| crystal | space group | theory | longitudinal sound speed [km/s] |
|---|---|---|---|
| Co3ZnSc4 | P4/mmm | ML-r2SCAN | 5.77 |